Surrogate-model predictions

Within surrogate r2SCAN+rVV10, the α-MoGe$_{2}$(001)/trigonal calcium magnesium nitride (0001) interface (remark: this method failed a lab check: work of separation) is found to have a work of separation of 2.17 J m-2. the orthorhombic Nb$_{3}$B$_{4}$(001)/cubic zinc ferrite (110) interface was studied in surrogate r2SCAN+rVV10 (remark: this method failed a lab check: work of separation), where its work of separation equals 2.54 J m-2. the hexagonal Y$_{5}$Ge$_{3}$(0001)/zinc-blende zinc telluride (111)A interface was studied in surrogate r2SCAN+rVV10 (remark: this method failed a lab check: work of separation), where its work of separation equals 1.93 J m-2. Within surrogate r2SCAN+rVV10, Pm-3m TbZn(100) on R-3m Bi2Te2S(0001) (remark: this method failed a lab check: work of separation) is found to have a work of separation of 2.2 J m-2. Within surrogate r2SCAN+rVV10, the cubic dysprosium dihydride (110)/chalcopyrite copper indium telluride (110) interface (remark: this method failed a lab check: work of separation) is found to have a work of separation of 1.22 J m-2. Within surrogate r2SCAN+rVV10, the rhombohedral cesium dichloroiodide (10$\bar{1}$1)/trigonal silica(10$\bar{1}$0) interface is found to have a work of separation of 1.15 J m-2. the monoclinic tantalum triselenide (10$\bar{2}$)/L12 trinickel silicide (110) interface was studied in surrogate r2SCAN+rVV10, where its work of separation equals 2.09 J m-2. Within surrogate r2SCAN+rVV10, a lead(001) coating on calcium molybdate (001) (remark: this method failed a lab check: a work of adhesion's change between two substrates) is found to have a work of separation of 0.35 J m-2. Within surrogate r2SCAN+rVV10, the fcc thorium(111)/cubic nickel monoaluminide (110) interface is found to have a work of separation of 2.83 J m-2. the L12 VRh$_{3}$(100)/rock-salt magnesium oxide (100) interface was studied in surrogate r2SCAN+rVV10 (remark: this method failed a lab check: work of separation), where its work of separation equals 1.14 J m-2. Within surrogate r2SCAN+rVV10, the hexagonal ruthenium(10$\bar{1}$1)/tetragonal Ca$_{4}$Sb$_{2}$O(001) interface (remark: this method failed a lab check: work of separation) is found to have a work of separation of 1.97 J m-2. the rhombohedral diyttrium carbide (0001)/CsCl-type NdCd(111) interface was studied in surrogate r2SCAN+rVV10, where its work of separation equals 1.82 J m-2. an AgMg(110) coating on rhenium trioxide (110) was studied in surrogate r2SCAN+rVV10 (remark: this method has passed no lab check, and failed one on pairs that react), where its work of separation equals 1.57 J m-2. Within surrogate r2SCAN+rVV10, the pyrite-type palladium diantimonide (100)/hexagonal vanadium diboride (10$\bar{1}$2) interface is found to have a work of separation of 2.37 J m-2. Within surrogate r2SCAN+rVV10, the CsCl-type thorium monotelluride (110)/cubic gallium arsenide (110) interface (remark: this method failed a lab check: work of separation) is found to have a work of separation of 1.55 J m-2. Within surrogate r2SCAN+rVV10, the D03 LaMg$_{3}$(111)/hexagonal tantalum diboride (10$\bar{1}$2) interface is found to have a work of separation of 2.85 J m-2. P63/mmc SrIn2P2(10-10) on R-3m TlBiS2(10-14) was studied in surrogate r2SCAN+rVV10, where its work of separation equals 0.64 J m-2. I4/mmm WSi2(110) on Fm-3m KF(100) was studied in surrogate r2SCAN+rVV10 (remark: this method failed a lab check: work of separation), where its work of separation equals 0.51 J m-2. the tetragonal pentatungsten trisilicide (101)/β-Ta$_{2}$N(11$\bar{2}$$\bar{1}$) interface was studied in surrogate r2SCAN+rVV10, where its work of separation equals 4.6 J m-2. Within surrogate r2SCAN+rVV10, Fm-3m Co2MnGa(110) on Pnma ZrGe(001) is found to have a work of separation of 2.95 J m-2. the hexagonal magnesium(10$\bar{1}$0)/cubic strontium fluoride (111) interface was studied in surrogate r2SCAN+rVV10 (remark: this method failed a lab check: work of separation), where its work of separation equals 0.39 J m-2. the tetragonal barium calcium tungstate (110)/monoclinic aluminum niobate (001) interface was studied in surrogate r2SCAN+rVV10, where its work of separation equals 1.1 J m-2. the A15 Nb$_{3}$Te(111)/fcc copper(100) interface was studied in surrogate r2SCAN+rVV10, where its work of separation equals 3.22 J m-2. the C40 niobium digermanide (10$\bar{1}$1)/trigonal magnesium iodide (0001) interface was studied in surrogate r2SCAN+rVV10 (remark: this method failed a lab check: work of separation), where its work of separation equals 0.27 J m-2. the fcc rhodium(110)/hexagonal ruthenium(0001) interface was studied in surrogate r2SCAN+rVV10, where its work of separation equals 4.71 J m-2. an antimony(0001) coating on tantalum hemicarbide (01$\bar{1}$2) was studied in surrogate r2SCAN+rVV10 (remark: this method has passed no lab check, and failed one on pairs that react), where its work of separation equals 2.27 J m-2. Within surrogate r2SCAN+rVV10, Fd-3m ZnAl2O4(110) on Pm-3m CsPbBr3(110) is found to have a work of separation of 0.63 J m-2. Within surrogate r2SCAN+rVV10, the tantalum nitride (10$\bar{1}$0) (P$\bar{6}$2m)/hexagonal potassium arsenide (10$\bar{1}$0) interface (remark: this method failed a lab check: work of separation) is found to have a work of separation of 1.53 J m-2. Within surrogate r2SCAN+rVV10, the fcc platinum(110)/half-Heusler LiAlGe(110) interface (remark: this method failed a lab check: work of separation) is found to have a work of separation of 3.94 J m-2. Within surrogate r2SCAN+rVV10, the cubic carbon(100)/monoclinic strontium dialuminate (001) interface is found to have a work of separation of 2.46 J m-2. Within surrogate r2SCAN+rVV10, the trigonal CaMg$_{2}$Bi$_{2}$(0001)/ε-ZnO$_{2}$H$_{2}$(010) interface is found to have a work of separation of 1.53 J m-2. an indium(101) coating on yttrium orthovanadate (110) was studied in surrogate r2SCAN+rVV10 (remark: this method failed a lab check: a work of adhesion's change between two substrates), where its work of separation equals 0.45 J m-2.